Learned estimates of DFT results for known or invented materials (not first-principles results).

[ML-r2SCAN+rVV10] 1L WSi2N4/TaC(100) interface: work per unit area to rigidly separate the interface = 0.44 J/m2